Surrogate-model predictions

| Compound | Theory | Remark | Separation work [J m⁻²] |
|---|---|---|---|
| barium selenide (100) on indium antimonide (110) | surrogate r²SCAN+rVV10 | - | 0.29 |
| molybdenum (100) on Ba5Sb4 (100) | surrogate r²SCAN+rVV10 | this method failed a lab check: work of separation | 2.12 |
| LuMg (100) on Ag3Sn (001) | surrogate r²SCAN+rVV10 | - | 2.61 |
| Pm-3m LiTl(100) on Fm-3m NdTe(100) | surrogate r²SCAN+rVV10 | - | 0.89 |
| diplatinum silicide (101) on tetragonal germanium dioxide (100) | surrogate r²SCAN+rVV10 | this method failed a lab check: work of separation | 0.48 |
| V6C5 (0001) on AuSn (0001) | surrogate r²SCAN+rVV10 | - | 2.71 |
| dimolybdenum nitride (001) on BaNb7O9 (001) | surrogate r²SCAN+rVV10 | - | 2.82 |
| I-42d CuGaS2(110) on R-3m RbErO2(10-14) | surrogate r²SCAN+rVV10 | - | 0.78 |
| cubic tantalum nitride (100) on iridium oxide (101) | surrogate r²SCAN+rVV10 | - | 4.19 |
| lead (111) on 1T'-MoTe2 (001) | surrogate r²SCAN+rVV10 | - | 0.6 |
| tantalum carbide (100) on vanadium nitride (100) | surrogate r²SCAN+rVV10 | - | 1.66 |
| Nb3B2 (110) on silver indium selenide (101) | surrogate r²SCAN+rVV10 | this method failed a lab check: work of separation | 2.93 |
| LaAsTe (001) on SrN6 (011) | surrogate r²SCAN+rVV10 | - | 0.44 |
| FeNi (101) on gallium(II) sulfide (0001) | surrogate r²SCAN+rVV10 | this method failed a lab check: work of separation | 0.72 |
| praseodymium oxytelluride (101) on Ba2ZnN2 (101) | surrogate r²SCAN+rVV10 | - | 1.81 |
| P-6m2 ZrTe(10-10) on P63/mmc Zn(0001) | surrogate r²SCAN+rVV10 | - | 0.56 |